Approximate values from a learned model for possibly hypothetical materials (not first-principles results).

ML-r²SCAN+rVV10 run on As2 Mn1 Rb2 S6 (P2₁/c) (remark: without LO-TO splitting) finished: highest phonon wavenumber at q = 0 (without LO–TO splitting) = 415 cm⁻¹
ML-r²SCAN run on B2 Mo3 (P4/mbm) (remark: without LO-TO splitting) finished: highest phonon wavenumber at q = 0 (without LO–TO splitting) = 639 cm⁻¹
ML-r²SCAN run on Al2 Ge1 Si1 Te2 (P3̄m1) (remark: without LO-TO splitting) finished: highest phonon wavenumber at q = 0 (without LO–TO splitting) = 464 cm⁻¹
ML-r²SCAN run on Cu16 Ge7 Pb1 S32 (P1̄) (remark: without LO-TO splitting) finished: highest phonon wavenumber at q = 0 (without LO–TO splitting) = 411 cm⁻¹
ML-r²SCAN+U run on Ca1 Cu1 F6 (R3̄) (remark: without LO-TO splitting) finished: highest phonon wavenumber at q = 0 (without LO–TO splitting) = 595 cm⁻¹
ML-r²SCAN run on O6 P1 Rb1 W1 (Fddd) (remark: without LO-TO splitting) finished: highest phonon wavenumber at q = 0 (without LO–TO splitting) = 1173 cm⁻¹
ML-r²SCAN0 run on Ge1 O5 Sr3 (I4/mcm) (remark: without LO-TO splitting) finished: highest phonon wavenumber at q = 0 (without LO–TO splitting) = 822 cm⁻¹
ML-r²SCAN run on Ag1 F6 O2 Sb1 Te1 (P2₁/c) (remark: without LO-TO splitting) finished: highest phonon wavenumber at q = 0 (without LO–TO splitting) = 888 cm⁻¹
ML-r²SCAN run on Al3 Hf1 La3 Si2 (I4₁/amd) (remark: without LO-TO splitting) finished: highest phonon wavenumber at q = 0 (without LO–TO splitting) = 363 cm⁻¹
ML-r²SCAN+rVV10 run on K2Pt3HfTe2S4 (C2/m) (remark: without LO-TO splitting) finished: highest phonon wavenumber at q = 0 (without LO–TO splitting) = 358 cm⁻¹
ML-r²SCAN run on Cs1 Eu1 Mo2 O8 (P1̄) (remark: without LO-TO splitting) finished: highest phonon wavenumber at q = 0 (without LO–TO splitting) = 943 cm⁻¹
ML-r²SCAN run on Sc2Al (P63/mmc) (remark: without LO-TO splitting) finished: highest phonon wavenumber at q = 0 (without LO–TO splitting) = 300 cm⁻¹